Estimated by a model fitted to DFT

formula  symmetry  case  method  remark  result
wurtzite AlN  P63mc, hexagonal  hafnium-iodine pair (HfAl–IN)  surrogate HSE06  shallow levels aren't counted  transition level above valence band (+2/+1) 3.59 eV
zinc-blende GaP  -  bromine-hydrogen pair (Br_P–H_i)  surrogate HSE06  -  binding energy (positive if they attract) (between neutral defects) 1.77 eV
ZrO2  P21/c  Fe migration by the interstitial mechanism, monoclinic, charge +1  ML-predicted HSE06  -  migration barrier 2.74 eV
zinc-blende InP  F-43m, cubic  aluminum-sulfur pair (AlIn–SP)  ML-predicted HSE06  -  binding energy (positive if they attract) (Al_In(0) + S_P(+1) → Al_In–S_P(+1)) -0.06 eV
corundum (Al2O3)  -  nitrogen-sulfur pair (NO–SO)  estimated HSE06  -  binding energy (positive if they attract) (between neutral defects) 0.42 eV
diamond-cubic Ge  Fd-3m, cubic  tin-beryllium pair (Sn_Ge–Be_i)  ML-HSE06  -  binding energy (positive if they attract) (between neutral defects) 0.16 eV
zinc-blende SiGe  F-43m, cubic  yttrium-vacancy pair (YSi–VGe), ordered arrangement of the alloy atoms  surrogate HSE06  shallow levels aren't counted  transition level above valence band (-1/-2) 0.79 eV
baddeleyite-type HfO2  -  fluorine-potassium pair (F_O–K_i)  ML-HSE06  shallow levels aren't counted  transition level below conduction band (0/-2) 0.08 eV
HfSiO4  I41/amd  B on Si's site next to Cl on O's site  estimated HSE06  shallow levels aren't counted  transition level above valence band (+1/0) 0.96 eV
2H-MoS2  P63/mmc, hexagonal  phosphorus-oxygen pair (P_S–O_i)  ML-predicted HSE06  -  binding energy (positive if they attract) (Fermi level at the conduction band's bottom) 0.25 eV
TaLiO3  R3c, rhombohedral  interstitial tin diffusion, rhombohedral, neutral  surrogate r2SCAN  -  migration barrier 1.01 eV
beta-Si3N4  P63/m  interstitial N next to interstitial vanadium (V, which isn't a vacancy)  ML-HSE06  shallow levels aren't counted  transition level above valence band (-1/-2) 4.38 eV